These calculated values have been blurred a little, so none is exact.

The ΔE_v (AlAs relative to Al0.125Ga0.875As) for the AlAs/AlxGa1−xAs (x = 0.125) heterojunction, pseudomorphic on GaAs(001), according to approximate HSE06 + SOC, is -0.61 eV.
Approximate r2SCAN (VASP, on a learned potential's structure, cutoff ev: 450, mesh ang: 32, semicore: True) puts the segregation energy normalised per defect for Ru GB (10-11) with interstitial impurities (C at site 1, O at site 3) at about -0.65 eV.
With exchange and correlation described by approximate r2SCAN+rVV10, the work of separation for the CaMg2Sb2(0001)/La3TaO7(110) interface is about 0.9 J m-2.
The approximate r2SCAN result for the migration barrier for 3D percolation of vacancy-assisted diffusion of substitutional cobalt on tantalum sites in rocksalt tantalum monocarbide (remark: The search reached its limit of time before it had tried every likely hop, so a lower path is likelier than usual; The lowest form has the vacancy as far from the guest as the definition allows, so they may repel, and be kept together only by the definition) is about 4.18 eV.
With the approximate r2SCAN functional, the vacancy formation energy (E_vf) for vacancy-assisted diffusion of substitutional magnesium on nickel sites in fcc nickel works out to 1.40 eV.
In approximate r2SCAN, the segregation energy normalised per defect associated with the cobalt Σ = 3 (111) boundary with one compressed-site vacancy per 6-fold supercell is -0.3 eV.
Note that the approximate r2SCAN with HSE06 band edges Schottky barrier to the valence band for the ScSi/Si(111) interface, with interfacial Al (remark: this method failed its lab check) is 0.70 eV.
For a system consisting of a missing hafnium atom neighboring an interstitial hydrogen atom in zircon-type hafnium orthosilicate, the approximate HSE06 binding energy E_b (positive if bound) for v_Hf^{2-} + H_i^{+} → (v_Hf-H_i)^{-} is 2.47 eV.
In the approximate r2SCAN description of silver on the cadmium site neighboring a missing cadmium atom in zincblende cadmium telluride (remark: Ag_Cd–v_Cd can rearrange into a lower defect), the (−/2−) double acceptor level above the valence band is 0.57 eV.
With approximate r2SCAN, the segregation energy at the most favorable site for Ru in Rh at 550 K is -0.08 eV.
In approximate r2SCAN+rVV10 with HSE06 band edges, the Schottky barrier to the valence band associated with Ni3Sn4(100) deposited on GeAsSe(001) (remark: this method failed a lab check: a barrier's change between two metals on one substrate) is 1.6 eV.
